Estimated by a model fitted to DFT

- HfSiO4 (I41/amd), Hf atom at an interstitial site beside W replacing a Hf atom: ML-HSE06 (remark: shallow levels aren't counted) transition level above valence band (+3/+2) 3.5 eV